Learned estimates of DFT results for possibly hypothetical materials (not first-principles results):

With ML-r2SCAN+rVV10, we obtain for the CsSbSe₂(010) surface (P1̄) an ionisation energy of 4.29 eV.
With ML-r2SCAN meta-GGA, we obtain for the Mg₃Hf₂O₇(010) surface (Fmm2) an ionisation energy of 6.21 eV.
With ML-r2SCAN meta-GGA, we obtain for the BaHgCu₄O₄(100) surface (I4̄m2) an ionisation energy of 4.26 eV.
Calculations on the SrMg₃O₄(011̄8) surface (R3̄m) with ML-r2SCAN meta-GGA yield an ionisation energy of 4.10 eV.
With ML-r2SCAN+rVV10, we obtain for the MgCd₂ZnSe₄(102) surface (I4̄) an ionisation energy of 6.10 eV.
Calculations on the (102) surface of In2PN (I-42d) with ML-r2SCAN meta-GGA yield an ionisation energy of 5.29 eV.
Calculations on the (010) surface of ZnIn2Ga2As4Se (Cm) with ML-r2SCAN+rVV10 yield an ionisation energy of 5.23 eV.
Calculations on the GeTi(210) surface (F4̄3m) with ML-r2SCAN meta-GGA yield an ionisation energy of 4.65 eV.
Calculations on the Rb₃NaGe₂Si₂(010) surface (Pnma) with ML-r2SCAN meta-GGA yield an ionisation energy of 2.38 eV.
Calculations on the Ba₂Ca₂P₂Se(101) surface (I4/mmm) with ML-r2SCAN+rVV10 yield an ionisation energy of 2.95 eV.
With ML-r2SCAN+rVV10, we obtain for the LiCa₂YMg₂Se₆(131) surface (C2/m) an ionisation energy of 5.24 eV.
Calculations on the SbAsSe₃(0001) surface (R3̄) with ML-r2SCAN+rVV10 yield an ionisation energy of 5.32 eV.
Calculations on the (311) surface of CaGe(VO4)2 (C2/c) with ML-r2SCAN meta-GGA yield an ionisation energy of 7.90 eV.
Calculations on the (01-12) surface of SrPoO3 (R-3) with ML-r2SCAN meta-GGA yield an ionisation energy of 4.41 eV.
With ML-r2SCAN meta-GGA, we obtain for the AlTl₃S₆(303̄1) surface (P3̄1c) an ionisation energy of 5.94 eV.
With ML-r2SCAN meta-GGA, we obtain for the (101) surface of Mg12Ni5Ti2O21 (C2) an ionisation energy of 4.60 eV.
Calculations on the (21-1) surface of KAl(SO4)2 (C2/m) with ML-r2SCAN meta-GGA yield an ionisation energy of 7.76 eV.
With ML-r2SCAN+U, we obtain for the NaCrAs₂O₇(101̄1) surface (P3) an ionisation energy of 6.44 eV.
Calculations on the (010) face of potassium dawsonite (KAl(CO₃)(OH)₂) with ML-r2SCAN meta-GGA yield an ionisation energy of 5.07 eV.
Calculations on the (100) surface of YBiN2 (P-1) with ML-r2SCAN meta-GGA yield an ionisation energy of 4.03 eV.
Calculations on the Ba₃SC(101̄0) surface (P6₃/mmc) with ML-r2SCAN meta-GGA yield an ionisation energy of 2.61 eV.
With ML-r2SCAN meta-GGA, we obtain for the (110) surface of CuGa14AlO24 (P1) an ionisation energy of 6.86 eV.
With ML-r2SCAN+rVV10, we obtain for the Sr₉Bi₂Te₆(130) surface (Cmc2₁) an ionisation energy of 3.71 eV.
With ML-r2SCAN+rVV10, we obtain for the (210) surface of Cs6KSr5Br18 (P-1) an ionisation energy of 5.91 eV.